Machine-learning estimates for known or invented materials (not calculations).

We ran ML-r²SCAN+rVV10 on amorphous Ge46Te30S24 (remark: a learned potential made the glass) and found that its density is 4.71 g cm⁻³.
When amorphous (SiO2)0.621(K2O)0.186(P2O5)0.152(B2O3)0.041 is calculated with ML-r²SCAN+rVV10 (remark: a learned potential made the glass), the density is 2.29 g cm⁻³.